Q: What does ML-DFT-r2SCAN give for a (11-22) slab of WC-type MoP?
A: The work function φ is 4.5 eV.

Q: What does ML-r2SCAN+rVV10 give for pyrochlore Gd2Ti2O7(100) on orthorhombic MoO3(100) (remark: this method failed a lab check)?
A: The work of interfacial separation is 0.4 J m-2.